Approximate values from a learned model for known or invented materials (not first-principles results):

ML-r2SCAN run on amorphous In65Si35 oxide (remark: a learned potential made the glass) finished: static relative permittivity ε_r = 11.4
ML-r2SCAN run on amorphous Si₁₈.₇Ti₇Na₆.₆Zr₄.₄O₆₃.₄ (remark: a learned potential made the glass) finished: static relative permittivity ε_r = 8.2
ML-r2SCAN run on amorphous Nb₂₁.₂Si₇.₂Te₁.₅O₇₀.₂ (remark: a learned potential made the glass) finished: static relative permittivity ε_r = 15.9
ML-r2SCAN run on amorphous Ge49S38Te13 (remark: a learned potential made the glass) finished: static relative permittivity ε_r = 21.1
ML-r2SCAN run on amorphous Al75B25 oxynitride with 47% N (remark: a learned potential made the glass) finished: static relative permittivity ε_r = 8.4
ML-r2SCAN run on amorphous Hf47Ti29Ta24 oxide (remark: a learned potential made the glass) finished: static relative permittivity ε_r = 21.2
ML-r2SCAN run on amorphous potassium-arsenic-selenium (42 at.% K, 5 at.% As and 53 at.% Se) (remark: a learned potential made the glass) finished: static relative permittivity ε_r = 11.1
ML-r2SCAN run on amorphous germanium-antimony-selenium (13 at.% Ge, 14 at.% Sb and 73 at.% Se) (remark: a learned potential made the glass) finished: static relative permittivity ε_r = 12.7
ML-r2SCAN run on amorphous In₂₇.₄Zn₁₀.₈Sn₃.₃O₅₈.₅ (remark: a learned potential made the glass) finished: static relative permittivity ε_r = 15.5
ML-r2SCAN run on amorphous SiC₀.₉₂₃ (density 2.481 g/cm³) (remark: a learned potential made the glass) finished: static relative permittivity ε_r = 13.1
ML-r2SCAN run on amorphous Si57Al43 oxynitride with 29% N (remark: a learned potential made the glass) finished: static relative permittivity ε_r = 7.06
ML-r2SCAN run on amorphous Hf61Al34Zr5 oxide (remark: a learned potential made the glass) finished: static relative permittivity ε_r = 16.1
ML-r2SCAN run on amorphous Al47Si40Mo13 oxide (remark: a learned potential made the glass) finished: static relative permittivity ε_r = 6.37
ML-r2SCAN run on amorphous Si58P30C8N4 at 2.080 g/cm³ (remark: a learned potential made the glass) finished: static relative permittivity ε_r = 15.1
ML-r2SCAN run on amorphous Sb28Ti24Se48 (remark: a learned potential made the glass) finished: static relative permittivity ε_r = 26.7
ML-r2SCAN run on amorphous Si51Zn29Zr14W6 oxide (remark: a learned potential made the glass) finished: static relative permittivity ε_r = 8.0